Machine-learning estimates, not calculations

{"compound": "film of Y₂C₃(100) (I4̄3d) on MgGeP₂(001) (I4̄2d)", "method": "surrogate r2SCAN+rVV10", "remark": "this method failed a lab check: work of separation", "work of separation (WoS) [J/m^2]": 2.39}
{"compound": "film of HoTe(100) (Fm3̄m) on Mo₅Si₃(100) (I4/mcm)", "method": "surrogate r2SCAN+rVV10", "work of separation (WoS) [J/m^2]": 2.23}
{"compound": "P212121 ZnO2H2(001) on P21 Te2O5(100)", "method": "surrogate r2SCAN+rVV10", "work of separation (WoS) [J/m^2]": 1.29}
{"compound": "film of Ir(111) (Fm3̄m) on RuGa₂(111) (Fddd)", "method": "surrogate r2SCAN+rVV10", "remark": "this method failed a lab check: work of separation", "work of separation (WoS) [J/m^2]": 3.67}
{"compound": "Cmcm BaZnOS(010) on P4mm PbTiO3(100)", "method": "surrogate r2SCAN+rVV10", "work of separation (WoS) [J/m^2]": 0.68}
{"compound": "film of VIr₃(111) (Pm3̄m) on HoHg(110) (Pm3̄m)", "method": "surrogate r2SCAN+rVV10", "work of separation (WoS) [J/m^2]": 3.42}
{"compound": "film of YH₂(110) (Fm3̄m) on WP₂(021) (Cmc2₁)", "method": "surrogate r2SCAN+rVV10", "work of separation (WoS) [J/m^2]": 2.14}
{"compound": "P63/mmc Ti(10-11) on Pm-3m TaIr3(100)", "method": "surrogate r2SCAN+rVV10", "work of separation (WoS) [J/m^2]": 6.73}
{"compound": "film of RuB₂(100) (Pmmn) on BaNiF₆(112̄0) (R3̄m)", "method": "surrogate r2SCAN+rVV10", "remark": "this method failed a lab check: work of separation", "work of separation (WoS) [J/m^2]": 2.26}
{"compound": "film of LiPd(101̄1) (P6̄m2) on Co₂Si(001) (Pnma)", "method": "surrogate r2SCAN+rVV10", "work of separation (WoS) [J/m^2]": 3.09}
{"compound": "film of ZnAl₂O₄(100) (Fd3̄m) on RuS₂(100) (Pa3̄)", "method": "surrogate r2SCAN+rVV10", "work of separation (WoS) [J/m^2]": 1.77}
{"compound": "film of RbCaF₃(110) (Pm3̄m) on BaZnOS(110) (Cmcm)", "method": "surrogate r2SCAN+rVV10", "work of separation (WoS) [J/m^2]": 0.85}
{"compound": "I4/mmm K2HgO2(001) on P-3m1 AgScSe2(10-14)", "method": "surrogate r2SCAN+rVV10", "work of separation (WoS) [J/m^2]": 0.27}
{"compound": "film of Co₂MnSi(110) (Fm3̄m) on Sn(101) (I4₁/amd)", "method": "surrogate r2SCAN+rVV10", "work of separation (WoS) [J/m^2]": 2.38}
{"compound": "film of Ni₃N(0001) (P6₃22) on NbGa₃(001) (I4/mmm)", "method": "surrogate r2SCAN+rVV10", "work of separation (WoS) [J/m^2]": 3.86}
{"compound": "film of Na(110) on TiSi(110)", "method": "surrogate r2SCAN+rVV10", "remark": "this method has passed no lab check, and failed one on pairs that react", "interfacial cleavage energy [J/m^2]": 1.04}
{"compound": "film of TaB₂(0001) (P6/mmm) on Hf₅Al₃N(0001) (P6₃/mcm)", "method": "surrogate r2SCAN+rVV10", "work of separation (WoS) [J/m^2]": 4.87}
{"compound": "film of TlF(100) (Pbcm) on AlN(112̄0) (P6₃mc)", "method": "surrogate r2SCAN+rVV10", "work of separation (WoS) [J/m^2]": 0.62}
{"compound": "film of LaGa₂(101̄2) (P6/mmm) on BiSe₂(100) (C2/m)", "method": "surrogate r2SCAN+rVV10", "remark": "this method failed a lab check: work of separation", "work of separation (WoS) [J/m^2]": 2.47}
{"compound": "film of NiAl(110) (Pm3̄m) on HfB₂(112̄0) (P6/mmm)", "method": "surrogate r2SCAN+rVV10", "work of separation (WoS) [J/m^2]": 3.63}
{"compound": "film of ThN(111) (Fm3̄m) on CdZnTe₂(112) (P4̄m2) [zincblende (110)]", "method": "surrogate r2SCAN+rVV10", "remark": "this method failed a lab check: work of separation", "work of separation (WoS) [J/m^2]": 1.65}
{"compound": "film of YB₂(101̄0) (P6/mmm) on Hf₅Si₃(0001) (P6₃/mcm)", "method": "surrogate r2SCAN+rVV10", "work of separation (WoS) [J/m^2]": 5.37}
{"compound": "film of CoGa(110) (Pm3̄m) on Pd₄Se(100) (P4̄2₁c)", "method": "surrogate r2SCAN+rVV10", "work of separation (WoS) [J/m^2]": 3.38}
{"compound": "film of CuZn(110) on Mo₅Si₃(101)", "method": "surrogate r2SCAN+rVV10", "remark": "this method has passed no lab check, and failed one on pairs that react", "interfacial cleavage energy [J/m^2]": 3.14}
{"compound": "Pnma MoO3(100) on Fm-3m HgF2(110)", "method": "surrogate r2SCAN+rVV10", "work of separation (WoS) [J/m^2]": 0.21}
{"compound": "P42/mnm MoO2(100) on Cmcm ZrSi(111)", "method": "surrogate r2SCAN+rVV10", "work of separation (WoS) [J/m^2]": 2.14}
{"compound": "film of HoTe(100) (Fm3̄m) on SiSe₂(010) (Ibam)", "method": "surrogate r2SCAN+rVV10", "remark": "this method failed a lab check: work of separation", "work of separation (WoS) [J/m^2]": 0.62}
{"compound": "P-3m1 Ni2In3(01-11) on I4/m Ta4N5(001)", "method": "surrogate r2SCAN+rVV10", "work of separation (WoS) [J/m^2]": 1.98}
{"compound": "film of NaBiO₃(0001) (R3̄) on KH(100) (Fm3̄m)", "method": "surrogate r2SCAN+rVV10", "work of separation (WoS) [J/m^2]": 0.57}
{"compound": "film of SrCaSi(001) (Pnma) on Sr₂Si(001) (Pnma)", "method": "surrogate r2SCAN+rVV10", "work of separation (WoS) [J/m^2]": 1.48}
{"compound": "film of YIr₂(111) (Fd3̄m) on MgAu(111) (Pm3̄m)", "method": "surrogate r2SCAN+rVV10", "work of separation (WoS) [J/m^2]": 3.06}
{"compound": "film of Hf(101̄0) (P6₃/mmc) on Rh(110) (Fm3̄m)", "method": "surrogate r2SCAN+rVV10", "work of separation (WoS) [J/m^2]": 5.78}